compound; theory; remark; hole barrier from the first layer into the second [eV]
junction between BiScO3 and LaAlO3 on a (001) SrZrO3 substrate; an ML model of a dielectric-dependent hybrid with spin–orbit coupling; this method failed a lab check; 0.55
junction between AgTaO3 and BiScO3 on a (001) CaHf0.25Sn0.75O3 substrate; an ML model of a dielectric-dependent hybrid with spin–orbit coupling; this method failed a lab check; -0.22